{"formula": "CsCrF6", "sg": "R-3m, rhombohedral", "case": "(0001) facet, from the bulk band edges", "xc": "ML-r2SCAN", "ionization energy [eV]": 7.87}
{"formula": "FeHfTaO6", "sg": "P-1, triclinic", "case": "(0 1 0) facet, from the bulk band edges", "xc": "ML-HSE06", "ionization energy [eV]": 8.28}